Output of a DFT surrogate for real and hypothetical materials

1. LaPd6Si4 (#187): ML-r2SCAN meta-GGA unscreened plasma energy of free electrons 3.57 eV
2. V2W2Mo3 (C2/m): ML-r2SCAN meta-GGA unscreened plasma energy of free electrons 6.61 eV
3. Sr3Rh7Ag2 (#166): ML-r2SCAN meta-GGA unscreened plasma energy of free electrons 3.33 eV
4. Ta5Mo4Pd (P4/mmm): ML-r2SCAN meta-GGA unscreened plasma energy of free electrons 4.83 eV
5. ZrNiZnIn (#216): ML-r2SCAN meta-GGA unscreened plasma energy of free electrons 4.95 eV
6. La6CuTe5 (C2/m): ML-r2SCAN+rVV10 unscreened plasma energy of free electrons 2.05 eV
7. Hf3Ni2Si4 (#12): ML-r2SCAN meta-GGA unscreened plasma energy of free electrons 2.97 eV
8. CaCo2C2 (#140): ML-r2SCAN meta-GGA unscreened plasma energy of free electrons 3.51 eV
9. PrCuPb (#194): ML-r2SCAN meta-GGA unscreened plasma energy of free electrons 2.43 eV
10. Ba2Be4Ga7 (#12): ML-r2SCAN meta-GGA unscreened plasma energy of free electrons 3.87 eV
11. YCrFeSi2 (I-4m2): ML-r2SCAN meta-GGA unscreened plasma energy of free electrons 2.74 eV
12. HfCrSe (#71): ML-r2SCAN+rVV10 unscreened plasma energy of free electrons 2.36 eV